Surrogate-model predictions (not simulated directly):

When F on O's site in HgTiO3 (space group R-3) is calculated with ML-r2SCAN+rVV10, against HSE06's band edges, the depth ΔE of the deepest defect level from the closer of Ec and Ev is 0.451 eV.